However they are worded, all statements below give machine-learned estimates of the named method's results, not calculations or measurements. Some random noise has been added.

We consider a defect pair of a Cl interstitial and a Na interstitial (Cl_i–Na_i) in diamond-cubic Ge (Fd-3m, No. 227), for which the ML-hybrid DFT (HSE06) binding energy (positive if they attract) (between neutral defects) is about 0.80 eV.
At the ML-hybrid DFT (HSE06) level, the Eb for neutral defects (positive means attraction) for Mo at an interstitial site paired with an As substitutional on C in zinc-blende carborundum is 0.53 eV.
Result for Cd on Ge's site next to interstitial Co in diamond-cubic Ge (Fd-3m), ML-hybrid DFT (HSE06) level, Eb (neutral defects, energy cost of separating the pair): 0.9 eV.
At the ML-hybrid DFT (HSE06) level, the binding energy (positive if they attract) (between neutral defects) for Se on Si's site next to Ta on Si's site in diamond cubic Si (Fd-3m) is 1.8 eV.
In this work, the interstitial trapping energy (energy before capture minus energy after, neutral charge states throughout) for the Pd_i defect held at a vacancy with four Mg on neighbouring lattice sites in α-germanium at the ML-hybrid DFT (HSE06) level is 2.4 eV.
Property: binding energy for neutral defects (energy released on pairing); system: the (Fe_i + Ni_Si) complex in zinc-blende GeSi (alloy in an ordered configuration); ML-hybrid DFT (HSE06) value: 1.5 eV.
The entry for TaSi2(0001) covered first with H at 8.1 atoms per nm² and then with Al(001) (remark: this method has passed no lab check, and failed one on pairs that react) records the ML-r2SCAN+rVV10 relaxed adhesion energy (work per area to split the interface, minimized over which surface keeps the impurity) as about 1.8 J/m2.
For one Cu atom in an interstitial position trapped by the vacancy-centred Se4V cluster in diamond cubic silicon, the incremental binding energy (separate cluster and interstitial minus the combined complex, all neutral) at the ML-hybrid DFT (HSE06) level of theory is 1.41 eV.
The best-site segregation energy obtained with ML-DFT (r2SCAN) for one O atom in an interstitial position at an interface site in the ZrSi2/Si(110) stack (remark: an idealized interface) is about -0.5 eV.
For the Ni(111)/corundum-structured Ga2O3(0001) interface with an amount of H equivalent to 1/3 ML (remark: this method failed a lab check: a work of adhesion's change between two substrates), the ML-r2SCAN+rVV10 relaxed separation work (lower of the values for leaving the impurity on the film or on the substrate) is 1.3 J/m2.
Checked the ML-hybrid DFT (HSE06) binding energy for neutral pair from neutral constituents (isolated defects minus complex) for Bi on N's site next to Cr on Ga's site in wurtzite GaN (P63mc) and got 1.9 eV.
For the Au(001)/TiN(001) stack with Cl at 0.70 monolayer coverage between the layers (remark: this method has passed no lab check, and failed one on pairs that react), the ML-r2SCAN+rVV10 work of separation after relaxation is about 0.6 J/m2.
The ML-hybrid DFT (HSE06) value of the binding energy (positive if they attract) (between neutral defects) for Fe on Cd's site next to interstitial Cu in zinc-blende CdTe (F-43m) is about 1.18 eV.
Note that the ML-hybrid DFT (HSE06) E_bind (positive means attraction) for neutral pair from neutral constituents for the complex formed by a Nb substitutional on Cd and a vacant Cd site in cadmium(II) telluride is about 1.7 eV.
With ML-hybrid DFT (HSE06), the binding energy (energy released on pairing) for neutral defects for the complex formed by an iron interstitial and phosphorus at the arsenic position in B3 aluminum arsenide is 0.1 eV.
For As on Si's site next to interstitial Ag in α-quartz SiO2 (P3221), we find the ML-hybrid DFT (HSE06) association energy (neutral pair from neutral constituents, energy cost of separating the pair) to be 1.2 eV.
The ML-hybrid DFT (HSE06) number for the pair binding energy (energy of the isolated neutral defects minus that of the neutral pair) of a single Ru adatom and the Sn_Mo substitutional defect side by side in MoSe2 monolayer is 2.6 eV.
